These calculated values have been blurred a little, so none is exact

1. 4H-SiC [P63mc], C self-interstitial complexed with a C self-interstitial (C_i–C_i): approximate hybrid DFT (HSE06) binding energy Eb for EF at the VBM (energy released on pairing) 1.37 eV
2. monoclinic HfO2 [P21/c], substitutional Si on the Hf site complexed with substitutional Si on the Hf site (SiHf–SiHf): approximate hybrid DFT (HSE06) (remark: some electrons of Si_Hf–Si_Hf(-4) may be the host's own; Si_Hf–Si_Hf(-4) may not be converged; some electrons of Si_Hf(-2) may be the host's own) binding energy Eb for (Si_Hf–Si_Hf)^-4 formed from Si_Hf^-2 + Si_Hf^-2 (energy released on pairing) -0.37 eV
3. α-Al2O3 [R-3c], Ga on Al's site next to a vacancy of O: approximate hybrid DFT (HSE06) binding energy Eb for (Ga_Al–Vac_O)^+2 formed from Ga_Al^0 + Vac_O^+2 (energy released on pairing) 0.65 eV
4. bixbyite In2O3, O vacancy defect complexed with substitutional C on the O site (VO–CO): approximate hybrid DFT (HSE06) (remark: C_O–v_O(+6) may not be converged; C_O(+6) may not be converged) binding energy Eb for EF at midgap (energy released on pairing) -1.66 eV
5. GaN, substitutional F on the N site complexed with substitutional Al on the Ga site (FN–AlGa): approximate hybrid DFT (HSE06) binding energy Eb for neutral pair from neutral constituents (energy released on pairing) -0.01 eV
6. InGaZnO4 [P2/m], In vacancy defect complexed with substitutional Hf on the In site (VIn–HfIn), ordered mixed crystal: approximate hybrid DFT (HSE06) (remark: Hf_In–v_In can rearrange into a lower defect; the host may rearrange around v_In(0)) binding energy Eb for neutral pair from neutral constituents (energy released on pairing) 2.51 eV
7. ordered Hf0.5Zr0.5O2 [Pc], substitutional W on the Hf site complexed with substitutional La on the Zr site (WHf–LaZr), ordered mixed crystal: approximate hybrid DFT (HSE06) binding energy Eb for (La_Zr–W_Hf)^-3 formed from La_Zr^-1 + W_Hf^-2 (energy released on pairing) -0.23 eV
8. Si, substitutional Sn complexed with substitutional Se (SnSi–SeSi): approximate hybrid DFT (HSE06) binding energy Eb for (Se_Si–Sn_Si)^+2 formed from Se_Si^+2 + Sn_Si^0 (energy released on pairing) -0.04 eV
9. beta-Ga2O3 [C2/m], substitutional In on the Ga site complexed with substitutional Be on the Ga site (InGa–BeGa): approximate hybrid DFT (HSE06) binding energy Eb for (Be_Ga–In_Ga)^+1 formed from Be_Ga^+1 + In_Ga^0 (energy released on pairing) 0.4 eV